## MgZrS4 in P21/m, interstitial Cu
an ML model of the study of a defect (r2SCAN, against HSE06's band edges) results
remark: further charges may be stable
energy of formation of the defect with the Fermi energy at the gap centre, in the growth limit that favours it: 0.56 eV

## Sr2HfTiO6 in #7, Nb_Hf center, in the growth that favours it most
ML-r2SCAN with HSE06 band edges results
remark: further charges may be stable
formation energy with the Fermi level at midgap: -0.80 eV

## Sr2GaNbO6 in #14, Ga_Sr center, in the growth that favours it most
ML-r2SCAN with HSE06 band edges results
remark: further charges may be stable
formation energy with the Fermi level at midgap: 1.94 eV

## yttrium fluoride (YF3) in #62, Zr_Y center, in the growth that favours it most
ML-r2SCAN with HSE06 band edges results
remark: further charges may be stable
formation energy with the Fermi level at midgap: -1.30 eV

## Na2ZnNiO4 in #13, Vac_Zn center, in the growth that favours it most
ML-r2SCAN with HSE06 band edges results
remark: further charges may be stable
formation energy with the Fermi level at midgap: 2.83 eV

## Ba2Ga6O11 in #58, Zn_Ga center, in the growth that favours it most
ML-r2SCAN with HSE06 band edges results
remark: further charges may be stable
formation energy with the Fermi level at midgap: 0.63 eV

## RuP3 in #2, S_P center, in the growth that favours it most
ML-r2SCAN with HSE06 band edges results
remark: further charges may be stable
formation energy with the Fermi level at midgap: 0.41 eV

## yttrium zirconate (Y2Zr2O7) in #12, Vac_O center, in the growth that favours it most
ML-r2SCAN with HSE06 band edges results
remark: further charges may be stable
formation energy with the Fermi level at midgap: -0.48 eV

## UVZn2Hg2Se7 in P-1, Se on Zn's site, in the growth that favours it most
ML-r2SCAN+rVV10 with HSE06 band edges results
remark: further charges may be stable
formation energy with the Fermi level at midgap: 1.28 eV

## Ca5Si2N6 in C2/m, Zn on Ca's site, in the growth that favours it most
ML-r2SCAN with HSE06 band edges results
remark: further charges may be stable
formation energy with the Fermi level at midgap: 1.03 eV

## PtO2 in P-3m1, F on O's site
an ML model of the study of a defect (r2SCAN+rVV10, against HSE06's band edges) results
remark: further charges may be stable
energy of formation of the defect with the Fermi energy at the gap centre, in the growth limit that favours it: 1.29 eV

## wurtzite-kesterite Ag2ZnSiS4, Ge_S center, in the growth that favours it most
ML-r2SCAN with HSE06 band edges results
remark: further charges may be stable
formation energy with the Fermi level at midgap: 2.33 eV